Formula; Space group; Theory; n⊥c (λ = 589 nm)
RbIBrF; R3m; ML-r2SCAN+rVV10 shifted to the HSE06 gap; 1.59
Nb3B(AsO4)6; R3; ML-r2SCAN shifted to the HSE06 gap; 1.85
CoIBr; P6_3mc; ML-r2SCAN+U+rVV10 shifted to the HSE06 gap; 2.26
Sr3Se2Te; P-3m1; ML-r2SCAN+rVV10 shifted to the HSE06 gap; 2.35
Li2CrZr3O8; R3m; ML-r2SCAN+U shifted to the HSE06 gap; 2.17
Ba2CaGa2O6 (barium calcium gallium oxide); I4/mmm; ML-r2SCAN shifted to the HSE06 gap; 2.00
CaF2; P-62m; ML-r2SCAN shifted to the HSE06 gap + SOC; 1.52
CsFe3(SeO3)2F6; P-3m1; ML-r2SCAN+U shifted to the HSE06 gap; 1.85